Compound & Symmetry & Functional & Free-carrier plasma frequency [eV] \\
\hline
Ca2PtErO6 & P21/c & ML-DFT (r2SCAN) & 1.0 \\
Ca$_{2}$Ru$_{5}$C$_{4}$ & Fmmm & ML-DFT (r2SCAN) & 3.3 \\